Machine-learning estimates, not calculations

{"formula": "anatase titania", "case": "Cl-Fe pair (Cl_{O}–Fe_{Ti})", "xc": "surrogate hybrid DFT (HSE06)", "remark": "shallow levels aren't counted", "E_c − ε(+3/+1) [eV]": 2.49}
{"formula": "zinc-blende gallium(III) phosphide", "sg": "F-43m, No. 216", "case": "vacancy-Mn pair (V_{Ga}–Mn_{i})", "xc": "ML-hybrid DFT (HSE06)", "remark": "shallow levels aren't counted", "E_c − ε(-1/-2) [eV]": 0.73}
{"formula": "wurtzite beryllia", "sg": "P6_3mc, No. 186", "case": "N-Nb pair (N_{O}–Nb_{Be})", "xc": "surrogate hybrid DFT (HSE06)", "remark": "shallow levels aren't counted", "E_c − ε(0/-1) [eV]": 1.85}
{"formula": "rhombohedral perovskite LAO", "case": "P-Fe pair (P_{Al}–Fe_{i})", "xc": "ML-hybrid DFT (HSE06)", "remark": "shallow levels aren't counted", "E_c − ε(+3/+2) [eV]": 1.88}
{"formula": "hexagonal lanthana", "case": "Cl-Sr pair (Cl_{O}–Sr_{La})", "xc": "surrogate hybrid DFT (HSE06)", "remark": "shallow levels aren't counted", "E_c − ε(-1/-2) [eV]": 0.08}
{"formula": "zinc-blende gallium antimonide", "sg": "F-43m, No. 216", "case": "Ba-Ga pair (Ba_{Ga}–Ga_{Sb})", "xc": "ML-predicted hybrid DFT (HSE06)", "remark": "shallow levels aren't counted", "E_c − ε(-2/-3) [eV]": 0.06}
{"formula": "zinc-blende GaAs", "sg": "F-43m", "case": "In on Ga's site next to interstitial As", "xc": "ML-predicted hybrid DFT (HSE06)", "remark": "shallow levels aren't counted", "E_c − ε(0/-1) [eV]": 0.39}
{"formula": "4H-silicon carbide", "sg": "P6_3mc, No. 186", "case": "Se-N pair (Se_{C}–N_{i})", "xc": "estimated hybrid DFT (HSE06)", "remark": "shallow levels aren't counted", "E_c − ε(+2/+1) [eV]": 2.96}
{"formula": "beta-gallium(III) oxide", "case": "Al-Cl pair (Al_{Ga}–Cl_{i})", "xc": "estimated hybrid DFT (HSE06)", "remark": "shallow levels aren't counted", "E_c − ε(+1/0) [eV]": 1.41}
{"formula": "α-quartz silicon dioxide", "sg": "P3_221, No. 154", "case": "Cu-Zr pair (Cu_{Si}–Zr_{Si})", "xc": "ML-predicted hybrid DFT (HSE06)", "remark": "shallow levels aren't counted", "E_c − ε(0/-1) [eV]": 6.22}
{"formula": "alpha-gallium(III) nitride", "case": "S-O pair (S_{N}–O_{i})", "xc": "ML-predicted hybrid DFT (HSE06)", "remark": "shallow levels aren't counted", "E_c − ε(+1/-1) [eV]": 1.2}
{"formula": "hexagonal boron nitride", "case": "Cl-Sc pair (Cl_{N}–Sc_{B})", "xc": "ML-hybrid DFT (HSE06)", "remark": "shallow levels aren't counted", "E_c − ε(-1/-2) [eV]": 0.14}
{"formula": "monoclinic hafnia", "case": "Cu-Sc pair (Cu_{Hf}–Sc_{Hf})", "xc": "ML-estimated hybrid DFT (HSE06)", "remark": "shallow levels aren't counted", "E_c − ε(-3/-4) [eV]": 2.27}
{"formula": "c-indium(III) oxide", "case": "N-S pair (N_{O}–S_{O})", "xc": "ML-estimated hybrid DFT (HSE06)", "remark": "shallow levels aren't counted", "E_c − ε(+1/-1) [eV]": 0.17}
{"formula": "wurtzite zinc(II) oxide", "case": "Cl-for-O substitution neighboring the vanadium interstitial", "xc": "ML-predicted hybrid DFT (HSE06)", "remark": "shallow levels aren't counted", "E_c − ε(+4/+3) [eV]": 1.69}
{"formula": "InGaZnO4 (IGZO)", "sg": "P2/m, No. 10", "case": "Ta-Zn pair (Ta_{In}–Zn_{Ga}), an ordered alloy", "xc": "estimated hybrid DFT (HSE06)", "remark": "shallow levels aren't counted", "E_c − ε(+2/+1) [eV]": 2.91}
{"formula": "diamond cubic silicon", "case": "Bi-O pair (Bi_{Si}–O_{Si})", "xc": "ML-estimated hybrid DFT (HSE06)", "remark": "shallow levels aren't counted", "E_c − ε(0/-1) [eV]": 0.15}
{"formula": "alpha-quartz germania", "case": "B-Si pair (B_{Ge}–Si_{O})", "xc": "estimated hybrid DFT (HSE06)", "remark": "shallow levels aren't counted", "E_c − ε(+4/+3) [eV]": 4.76}
{"formula": "HfZrO4 (HZO)", "sg": "Pc, No. 7", "case": "Li-Mg pair (Li_{Hf}–Mg_{Hf}), an ordered alloy", "xc": "ML-hybrid DFT (HSE06)", "remark": "shallow levels aren't counted", "E_c − ε(-1/-2) [eV]": 3.99}
{"formula": "zircon-type ZrSiO4", "case": "Ca-In pair (Ca_{Si}–In_{Si})", "xc": "ML-predicted hybrid DFT (HSE06)", "remark": "shallow levels aren't counted", "E_c − ε(+1/0) [eV]": 5.73}
{"formula": "α-aluminum oxide", "case": "B-Ga pair (B_{Al}–Ga_{Al})", "xc": "ML-predicted hybrid DFT (HSE06)", "remark": "shallow levels aren't counted", "E_c − ε(-2/-4) [eV]": 0.17}
{"formula": "2H-tungsten diselenide", "case": "In-O pair (In_{W}–O_{Se})", "xc": "ML-estimated hybrid DFT (HSE06)", "remark": "shallow levels aren't counted", "E_c − ε(0/-1) [eV]": 1.27}
{"formula": "sphalerite-type cadmium telluride", "case": "Br-Co pair (Br_{Te}–Co_{i})", "xc": "ML-predicted hybrid DFT (HSE06)", "remark": "shallow levels aren't counted", "E_c − ε(+2/0) [eV]": 0.09}
{"formula": "zinc-blende ZnS", "sg": "F-43m, No. 216", "case": "Hf-Fe pair (Hf_{Zn}–Fe_{i})", "xc": "estimated hybrid DFT (HSE06)", "remark": "shallow levels aren't counted", "E_c − ε(+1/0) [eV]": 0.88}